Crystal, Symmetry, System, Method, Remark, Result
"glassy Si–Al–Hf–Zr–O–N (14.6 at.% Si, 14.2 at.% Al, 8.5 at.% Hf, 3.3 at.% Zr, 29.7 at.% O and 29.7 at.% N)", -, -, ML-DFT-r2SCAN, a learned potential made the glass, static dielectric constant 13
Ca5HfHg2Se5S4, Pnnm, -, ML-r²SCAN+rVV10, without LO-TO splitting, highest zone-center phonon 338 cm-1
HfYGe₄, Amm2, -, ML-DFT-r2SCAN, -, plasma frequency 4.2 eV
"glassy Ta–Ba–Si–O–N (25.2 at.% Ta, 6.6 at.% Ba, 1.3 at.% Si, 56.2 at.% O and 10.7 at.% N)", -, -, ML-r²SCAN with HSE06's shift, a learned potential made the glass; this method failed a lab check, estimated Tauc gap 3.9 eV
AgZrPO4, P21/c, Ag on Zr's site, ML-r²SCAN with HSE06 band edges, further charges may be stable, transition level above valence band (0/-1) 0.7 eV
glassy SiN₀.₈₈₇ (ρ = 2.637 g/cm³), -, -, ML-r²SCAN+rVV10, a learned potential made the glass, Young's modulus 195 GPa
ScP2IrSe2, P1, -, ML-DFT-r2SCAN, -, electronic permittivity by r2SCAN 15
"glassy Al–Zr–O–N (31.3 at.% Al, 8.8 at.% Zr, 50.3 at.% O and 9.6 at.% N)", -, -, ML-r²SCAN+rVV10, a learned potential made the glass, Young's modulus 160 GPa